Estimates, from a fitted model

Columns: ML-estimated energy gap [electron volts]; ML-estimated enthalpy of formation [eV atom⁻¹]; ML-estimated thermal conductivity k [W/(m K)]; ML-estimated dielectric constant; ML-estimated Debye temperature [K]
EuCuPSe4: 1.84 -0.86 1.18 11.5 190
Ag2CdSe4Sn: 1.05 -0.38 0.80 10.8 167
Na<sub>4</sub>ZnW<sub>3</sub>O<sub>12</sub>: 4.17 -2.23 1.56 10.2 314
Tl<sub>2</sub>PbSnS<sub>4</sub>: 1.65 -0.46 0.55 49.7 149
Ba0.98Fe0.02O: 3.55 -2.83 1.71 46.0 276
LuOF: 7.20 -4.18 5.7 12.1 380
Cs<sub>0.96</sub>Rb<sub>0.04</sub>Cl: 8.08 -2.30 0.77 6.9 169
Cd<sub>4</sub>Te<sub>3</sub>O: 1.01 -0.63 1.40 12.2 158